tetragonal TeO2(101)/cubic GaP(100) interface
functional: ML-r2SCAN+rVV10
remark: this method failed a lab check
work of separation: 1.08 J/m²

melt-quenched amorphous Ge–Ti–Ta–O (12.4 at.% Ge, 10.5 at.% Ti, 8.9 at.% Ta and 68.2 at.% O)
functional: ML-r2SCAN+rVV10
remark: a learned potential made the glass
density: 5.02 g/cm³

PdGeS3 (C2/m), F_S center
functional: ML-r2SCAN+rVV10 with HSE06 band edges
remark: further charges may be stable
transition level above valence band (+1/0): 1.47 eV

Zr3VRe2O (Fd-3m)
functional: ML-r2SCAN
shear modulus: 102 GPa

amorphous ZrSiO4 on Si3Ge
functional: ML-r2SCAN with hybrid band edges
remark: a learned potential made the glass; this method failed a lab check
electron barrier: 2.05 eV

amorphous As29Sb25Si16Te30
functional: ML-r2SCAN+D3
remark: a learned potential made the glass
formation energy: 0.06 eV/atom

UMg3As4 (021) surface (Cmmm)
functional: ML-r2SCAN
ionization energy: 4.68 eV

La0.5Bi0.5Sc0.75In0.25O3/CaTiO3 heterostructure, (001) orientation, at the in-plane lattice constant of BaTiO3
functional: an ML model of a dielectric-dependent hybrid + SOC
remark: this method failed a lab check
electron barrier from the first layer into the second: -0.92 eV